Rough figures, taken from calculations and perturbed at random.

If approximate r2SCAN is used for Ga in place of Ge or Si at the interface of Si0.75Ge0.25 on Si(001) (0.84×10¹⁴ per cm²) (remark: the alloy is an ordered stand-in), the resulting E(solute at interface) − E(solute in bulk Si<sub>0.75</sub>Ge<sub>0.25</sub>) is about 0.0 eV.
With exchange and correlation described by approximate r2SCAN, the E(solute at interface) − E(solute in bulk Al<sub>0.25</sub>Ga<sub>0.75</sub>As) for substitutional Zn on the Al or Ga site at the Al<sub>0.25</sub>Ga<sub>0.75</sub>As/GaAs(001) heterointerface (sheet concentration of 1.56×10¹⁴ atoms/cm²) is -0.1 eV.
The approximate r2SCAN functional places the E(solute at interface) − E(solute in bulk In<sub>0.5</sub>Al<sub>0.5</sub>P) for In<sub>0.5</sub>Al<sub>0.5</sub>P on (001) In<sub>0.5</sub>Ga<sub>0.5</sub>P with Se substitution for P at the interface (sheet concentration of 0.78×10¹⁴ atoms/cm²) at about -0.03 eV.
Method: approximate r2SCAN; property: E(solute at interface) − E(solute in bulk AlAs); structure: Zn in place of Al or Ga at the interface of AlAs on GaAs(001) (1.56×10¹⁴ per cm²); value: about -0.2 eV.
Property: interfacial segregation energy (Si bulk reference); system: substitutional P on Ge or Si sites at the Si<sub>0.5</sub>Ge<sub>0.5</sub>/Si(111) interface (sheet concentration of 0.65×10¹⁴ atoms/cm²) (remark: the alloy is an ordered stand-in); approximate r2SCAN value: 0.02 eV.
Approximate r2SCAN puts the interfacial segregation energy (Ge bulk reference) for F as an interstitial at the interface of Si0.5Ge0.5 on Ge(001) (0.78×10¹⁴ per cm²) (remark: the alloy is an ordered stand-in) at about -0.2 eV.
Approximate r2SCAN E(solute at interface) − E(solute in bulk GaP) for an interstitial Br atom at the GaP-on-Si(001) interface (sheet concentration of 1.69×10¹⁴ atoms/cm²): about -0.39 eV.
